These calculated values have been blurred a little, so none is exact

Calculations on a nearest-neighbor pair of N on the O site and an In atom occupying a Hf site in monoclinic HfO2 (space group P21/c) with approximate HSE06 yield a charge-neutral pair binding energy of 2.27 eV.
With approximate HSE06, we obtain for a complex of a Bi_Si substitution and bismuth at a silicon site in diamond cubic Si (space group Fd-3m) an energy gain upon Bi_Si(0) + Bi_Si(+1) → Bi_Si–Bi_Si(+1) of -0.21 eV.
Calculations on a complex of one Ge atom in place of a host Al atom and a single Zn atom replacing Al at nearest-neighbour separation in alpha-Al2O3 (space group R-3c) with approximate HSE06 (remark: some electrons of Ge_Al–Zn_Al(-4) may be the host's own; Ge_Al–Zn_Al(-4) may not be converged; some electrons of Ge_Al(-3) may be the host's own) yield an energy gain upon Ge_Al(-3) + Zn_Al(-1) → Ge_Al–Zn_Al(-4) of -1.11 eV.
With approximate HSE06, we obtain for B on Si's site next to B on Si's site in 3C-SiC a pair binding energy for a Fermi level at the valence band's top of 1.35 eV.